Provenance: each value below was estimated by a machine-learned model emulating the named method, and none was calculated or measured. Some random noise has been added.

For Se on As's site next to interstitial O in zinc-blende AlAs (F-43m), we find the ML-predicted HSE06 binding energy (positive if they attract) (between neutral defects) to be about 1.56 eV.
The ML-predicted r2SCAN+rVV10 result for the relaxed separation work of Hf(0001) on Pd2Si(11-21) with C at a dose of 4.7e14 cm^-2 where the two meet (remark: this method has passed no lab check, and failed one on pairs that react) is 2.7 J/m2.
Property: relaxed separation energy per unit area; system: Rh(111)/KBr(001) with O impurities at 4.1e14 cm⁻² between film and substrate (remark: this method failed a lab check: a work of adhesion's change between two substrates); ML-predicted r2SCAN+rVV10 value: 0.6 J/m2.
The entry for a single B interstitial held at a monovacancy with three In substituted in its first shell in diamond cubic Si (Fd3̄m) records the ML-predicted HSE06 interstitial detachment energy (cost of moving the added interstitial far from the cluster, all species neutral) as 3.09 eV.
The ML-predicted r2SCAN film-substrate work of separation (including relaxation, with the impurity remaining on the surface where it is more stable) for Pb(111) on Ti-terminated Ti5Si3(10-11) with 1.2e15 atoms/cm² of S trapped beneath the film (remark: not checked against measurements) is 0.5 J/m2.
We consider an extra F atom between lattice sites added to a vacancy whose nearest neighbours include three In in diamond cubic Si, for which the ML-predicted HSE06 capture energy (drop in energy on adding one neutral interstitial to the neutral cluster) is 2.20 eV.
